Estimated by a model fitted to DFT

Calculations on Ce (001)/NiSi2 (111) (fluorite type) with surrogate r2SCAN+rVV10 (remark: this method has passed no lab check, and failed one on pairs that react) yield a W_sep of 3.21 J/m². Calculations on the Pnma FeB (001)/Cmcm TiSi2 (010) interface with surrogate r2SCAN+rVV10 yield a W_sep of 3.55 J/m². Calculations on the Im-3m W (110)/Fd-3m LuIr2 (111) interface with surrogate r2SCAN+rVV10 yield a W_sep of 5.42 J/m². With surrogate r2SCAN+rVV10, we obtain for the F-43m NiMnSb (110)/Fm-3m Cu (100) interface a W_sep of 2.45 J/m². With surrogate r2SCAN+rVV10, we obtain for the Cmcm NiB (110)/Pm-3n V3Ge (110) interface a W_sep of 5.18 J/m². With surrogate r2SCAN+rVV10, we obtain for Fd-3m Bi2Ru2O7(100) on Fm-3m KCl(100) (remark: this method failed a lab check: work of separation) a W_sep of 0.46 J/m². Calculations on Pnnm CrB4(001) on P63/mmc Ti2InN(0001) with surrogate r2SCAN+rVV10 yield a W_sep of 5.33 J/m². Calculations on the Pnma Ir2Si (010)/Pm-3m Sc3InN (100) interface with surrogate r2SCAN+rVV10 yield a W_sep of 3.95 J/m². Calculations on Fm-3m Rb2Se(111) on P42/mbc SeO2(100) with surrogate r2SCAN+rVV10 yield a W_sep of 0.42 J/m². With surrogate r2SCAN+rVV10, we obtain for TiN (001)/VN (001) (rock salt type) (remark: this method has passed no lab check, and failed one on pairs that react) a W_sep of 1.34 J/m². With surrogate r2SCAN+rVV10, we obtain for the P63/mmc Sm (0001)/P63/mmc Ti2InN (0001) interface a W_sep of 3.18 J/m². With surrogate r2SCAN+rVV10, we obtain for the Fd-3m SrPd2 (111)/I4/mcm Mo5Si3 (110) interface a W_sep of 2.53 J/m².